# Surrogate-model predictions for materials that may not exist (not first-principles results)

Task: estimate the ML-r2SCAN+rVV10 result for triclinic Ra4H4Se4I3Br in P1, triclinic.
Answer: electron density-of-states effective mass 0.50 m_0

Task: estimate the ML-r2SCAN+rVV10 result for tetragonal CaAtF in P4/nmm, tetragonal.
Answer: electron density-of-states effective mass 0.74 m_0

Task: estimate the ML-r2SCAN+rVV10 result for triclinic C12H12FNO3 in P-1, triclinic.
Answer: electron density-of-states effective mass 7.5 m_0

Task: estimate the ML-r2SCAN meta-GGA result for orthorhombic HfRaO3 in Pnma, orthorhombic.
Answer: electron density-of-states effective mass 1.12 m_0

Task: estimate the ML-r2SCAN meta-GGA result for Na2DyTcO6 in P21/c.
Answer: electron density-of-states effective mass 1.45 m_0

Q: What does ML-r2SCAN+rVV10 give for monoclinic Sc2Ba3Se6 in C2/m, monoclinic?
A: The electron density-of-states effective mass is 1.51 m_0.

Task: estimate the ML-r2SCAN+U result for monoclinic Sn2NiZnO6 in C2/c, monoclinic.
Answer: electron density-of-states effective mass 0.267 m_0

Q: What does ML-r2SCAN+rVV10 give for Mg2SiSe4 in I-42m?
A: The electron density-of-states effective mass is 0.70 m_0.